Rough figures, taken from calculations and perturbed at random

bulk 2H-WS2, vacancy of S next to interstitial H | approximate HSE06 | binding energy (positive if they attract) (between neutral defects): 2.14 eV
rhombohedral LaAlO3 (R-3c), N_O-N_O complex | approximate HSE06 | binding energy of the +3 complex: 3.63 eV
bixbyite Y2O3, aluminum on the yttrium site next to a F_O substitution | approximate HSE06 | binding energy with the Fermi level at the conduction band's bottom: 0.06 eV
β-Ga2O3, Al on Ga's site next to Ti on Ga's site | approximate HSE06 | binding energy in the neutral charge state: -0.22 eV
monoclinic ZrO2 (P21/c), O_i-O_i pair | approximate HSE06 | binding energy associated with O_i(0) + O_i(+2) → O_i–O_i(+2): 0.28 eV
wurtzite AlN (P63mc), Ge at a site normally held by Al immediately neighbouring an empty N lattice site | approximate HSE06 | energy released by the reaction Ge_Al(+1) + v_N(+1) → Ge_Al–v_N(+2): -0.08 eV
bixbyite In2O3, nearest-neighbor pair of a fluorine atom at an interstitial site and a Zn_In substitution | approximate HSE06 (remark: Zn_In–F_i can rearrange into a lower defect; F_i can rearrange into a lower defect) | Fermi-level-dependent binding energy at mid-gap: 0.05 eV
InGaZnO4 (P2/m), F interstitial beside Al in place of one Ga atom, an ordered alloy | approximate HSE06 (remark: Al_Ga–F_i can rearrange into a lower defect; F_i can rearrange into a lower defect) | binding energy (positive if they attract) (between neutral defects): 0.32 eV
monoclinic HfO2, Zr on Hf's site next to interstitial F | approximate HSE06 (remark: the host may rearrange around Zr_Hf–F_i(0); Zr_Hf–F_i can rearrange into a lower defect; the host may rearrange around F_i(0); F_i can rearrange into a lower defect) | binding energy, neutral complex from neutral partners: 0.02 eV
diamond, complex of a silicon atom occupying a carbon site and a vacant carbon site | approximate HSE06 | energy lowering upon pairing, Si_C(0) + v_C(+1) → Si_C–v_C(+1): 4.5 eV
wurtzite GaN, As_N substitution paired with a Mn_Ga substitution | approximate HSE06 | binding energy with pair and constituents neutral: 0.87 eV
α-quartz SiO2, P on Si's site next to a vacancy of Si | approximate HSE06 (remark: P_Si–v_Si(-1) has rearranged away from the named sites; the host may rearrange around P_Si–v_Si(-1); the host may rearrange around v_Si(-2)) | reaction energy gain for P_Si(+1) + v_Si(-2) → P_Si–v_Si(-1): 3.5 eV